# Properties predicted by machine learning for known or invented materials

Compound	Symmetry	Case	Theory	Electron work function [eV]
Co3Rh	P63/mmc	(20-21) surface	ML-r2SCAN	4.77